Machine-learning estimates, not calculations

Compound; Symmetry; Case; Method; Remark; Result
4H-SiC; -; defect pair of the Cl interstitial and an In dopant on a Si site (Cl_i–In_Si); ML-HSE; shallow levels aren't counted; trap level E_t − E_v (0/2−) 2.79 eV
monoclinic HfO2; P21/c; defect pair of the N interstitial and the N interstitial (N_i–N_i); ML-predicted HSE; -; binding energy (energy released on pairing) for (N_i–N_i)[2+] formed from N_i[1+] + N_i[1+] 1.54 eV